Predictions of a model fitted to DFT (not first-principles results).

Ag2Al2TeS3 (C2) was studied in ML-r²SCAN+rVV10 and r²SCAN, where its maximum piezoelectric coupling k² for the thickness mode equals 1.39 %. Sm2O3 (P-421c) was studied in ML-r²SCAN, where its maximum piezoelectric coupling k² for the thickness mode equals 0.25 %. ordered As2Te2.5Se0.5 (Cm, monoclinic) was studied in ML-r²SCAN, where its maximum piezoelectric coupling k² for the thickness mode equals 5.63 %. Within ML-r²SCAN, Tl2BeSnS4 (I-42m, tetragonal) is found to have a maximum piezoelectric coupling k² for the thickness mode of 1.16 %. C14H15N3OS (Cmc2_1, orthorhombic) was studied in ML-r²SCAN, where its maximum piezoelectric coupling k² for the thickness mode equals 0.83 %. Within ML-r²SCAN+U and HSE06, BaAsF5 (P2_12_12_1, orthorhombic) is found to have a maximum piezoelectric coupling k² for the thickness mode of 0.76 %. Within ML-r²SCAN+rVV10 and r²SCAN, In3Ga3Te6As2 (C2) is found to have a maximum piezoelectric coupling k² for the thickness mode of 0.32 %. Within ML-r²SCAN, Cs3In6H12S4Br (P6_3mc, hexagonal) is found to have a maximum piezoelectric coupling k² for the thickness mode of 0.51 %. Mg4B6O12Se (I-43m, cubic) was studied in ML-r²SCAN, where its maximum piezoelectric coupling k² for the thickness mode equals 0.90 %. palladium(IV) fluoride (PdF4) (Fdd2, orthorhombic) was studied in ML-r²SCAN, where its maximum piezoelectric coupling k² for the thickness mode equals 5.35 %. CaPdTeO6 (P312, trigonal) was studied in ML-r²SCAN, where its maximum piezoelectric coupling k² for the thickness mode equals 0.38 %. Within ML-r²SCAN, ErGeF5 (P1) is found to have a maximum piezoelectric coupling k² for the thickness mode of 12.61 %. SrSiB2Se6 (P1, triclinic) was studied in ML-r²SCAN, where its maximum piezoelectric coupling k² for the thickness mode equals 6.08 %. Within ML-r²SCAN, Be2SnSiP4 (C2) is found to have a maximum piezoelectric coupling k² for the thickness mode of 0.06 %. ordered BeSn0.5Ge0.5P2 (P-4m2, tetragonal) was studied in ML-r²SCAN, where its maximum piezoelectric coupling k² for the thickness mode equals 0.03 %. Within ML-r²SCAN+rVV10 and r²SCAN, AgAlTeSe (Cc) is found to have a maximum piezoelectric coupling k² for the thickness mode of 0.58 %. Within ML-r²SCAN+rVV10 and r²SCAN, ordered MgSn0.5Si0.5As2 (I-4, tetragonal) is found to have a maximum piezoelectric coupling k² for the thickness mode of 0.14 %. Al2Ge15Te3Se15 (P1, triclinic) was studied in ML-r²SCAN+rVV10 and r²SCAN, where its maximum piezoelectric coupling k² for the thickness mode equals 2.93 %. Fe4Ti3O12 (Pc, monoclinic) was studied in ML-r²SCAN, where its maximum piezoelectric coupling k² for the thickness mode equals 4.23 %. Within ML-r²SCAN+rVV10 and r²SCAN, In16Te7SeO16 (I41md) is found to have a maximum piezoelectric coupling k² for the thickness mode of 1.27 %. Within ML-r²SCAN and HSE06, MgCdAgBiF8 (Cmc2_1, orthorhombic) is found to have a maximum piezoelectric coupling k² for the thickness mode of 1.84 %. La3AlTe6 (Cmc2_1, orthorhombic) was studied in ML-r²SCAN+rVV10 and r²SCAN, where its maximum piezoelectric coupling k² for the thickness mode equals 0.13 %. Within ML-r²SCAN, ScGaSiS4 (I-4, tetragonal) is found to have a maximum piezoelectric coupling k² for the thickness mode of 0.96 %. Within ML-r²SCAN, CdAlPSe (R3m) is found to have a maximum piezoelectric coupling k² for the thickness mode of 0.25 %.